crystal & case & method & remark & formation energy (E_F = E_g/2) [eV] \\
\hline
sillenite Bi12GeO20 & missing Ge atom, in the growth that favours it most & ML-r2SCAN with HSE06 band edges & further charges may be stable & 1.88 \\